compound & symmetry & case & functional & result \\
\hline
tetragonal CaCdZn$_{2}$Te$_{4}$ & I$\bar{4}$2m & - & ML-r²SCAN & mean κ$_{lat}$ at 300 K with no phonon–isotope scattering (r2SCAN phonon BTE) 1.8 W m⁻¹ K⁻¹ \\
tetragonal YAsO$_{4}$ & I4$_{1}$/amd & temperature: 300 & ML-r²SCAN & mean κ$_{lat}$ at 300 K with no phonon–isotope scattering (r2SCAN phonon BTE) 13 W m⁻¹ K⁻¹ \\
triclinic La$_{2}$SmYCr$_{2}$O$_{12}$ & P1 & absolute temperature 300 K & ML-r²SCAN & monoisotopic lattice thermal conductivity 1.8 W m⁻¹ K⁻¹ \\
tetragonal ZnAu$_{4}$O$_{9}$ & P4$_{2}$/mmc & - & ML-r²SCAN & mean κ$_{lat}$ at 300 K with no phonon–isotope scattering (r2SCAN phonon BTE) 7 W m⁻¹ K⁻¹ \\
orthorhombic KInBr$_{4}$ & Pnna & absolute temperature 300 K & ML-r2SCAN+rVV10 & monoisotopic lattice thermal conductivity 0.3 W m⁻¹ K⁻¹ \\
hexagonal NaSm$_{3}$SiS$_{7}$ & P6$_{3}$ & absolute temperature 300 K & ML-r²SCAN & monoisotopic lattice thermal conductivity 2.3 W m⁻¹ K⁻¹ \\
tetragonal NaAgAl$_{2}$O$_{4}$ & I$\bar{4}$ & - & ML-r²SCAN & mean κ$_{lat}$ at 300 K with no phonon–isotope scattering (r2SCAN phonon BTE) 4 W m⁻¹ K⁻¹ \\
CdO2 & P41212 & at 300 K & ML-r²SCAN & monoisotopic lattice thermal conductivity 7 W m⁻¹ K⁻¹ \\
rhombohedral Sr$_{3}$TiSn$_{2}$Bi$_{2}$O$_{12}$ & R$\bar{3}$m & absolute temperature 300 K & ML-r²SCAN & monoisotopic lattice thermal conductivity 2.1 W m⁻¹ K⁻¹ \\
Fr3RbLi4Pu4Cl20 & R-3 & - & ML-r2SCAN+rVV10 & mean κ$_{lat}$ at 300 K with no phonon–isotope scattering (r2SCAN phonon BTE) 0.5 W m⁻¹ K⁻¹ \\
rhombohedral SrHf$_{2}$Ti$_{2}$O$_{9}$ & R3m & - & ML-r²SCAN & mean κ$_{lat}$ at 300 K with no phonon–isotope scattering (r2SCAN phonon BTE) 2.3 W m⁻¹ K⁻¹ \\
rhombohedral NpH$_{2}$Br & R$\bar{3}$m & - & ML-r2SCAN+rVV10 & mean κ$_{lat}$ at 300 K with no phonon–isotope scattering (r2SCAN phonon BTE) 6 W m⁻¹ K⁻¹ \\
rhombohedral Ga$_{6}$Sb$_{3}$Te$_{6}$AsPt$_{2}$ & R3 & temperature: 300 & ML-r2SCAN+rVV10 & mean κ$_{lat}$ at 300 K with no phonon–isotope scattering (r2SCAN phonon BTE) 5 W m⁻¹ K⁻¹ \\
CsCrS2 & R-3m & at 300 K & ML-r2SCAN+rVV10 & monoisotopic lattice thermal conductivity 7 W m⁻¹ K⁻¹ \\
rhombohedral Sr$_{4}$Se$_{3}$S & R$\bar{3}$m & absolute temperature 300 K & ML-r2SCAN+rVV10 & monoisotopic lattice thermal conductivity 9 W m⁻¹ K⁻¹ \\
rhombohedral Pb$_{2}$CeFeO$_{6}$ & R3 & absolute temperature 300 K & ML-r2SCAN+U & monoisotopic lattice thermal conductivity 1.9 W m⁻¹ K⁻¹ \\